Compound  Symmetry  Method  DOS spin polarization at EF [%]
Ca17ZrNi10Os2  Pnma  ML-r²SCAN  -6
Ba2V6Ru  Fm-3m  ML-r²SCAN  -4
V3InW2  Cmmm  ML-r²SCAN  7
Ag8Fe5W3O24  P-1  ML-r²SCAN+U  8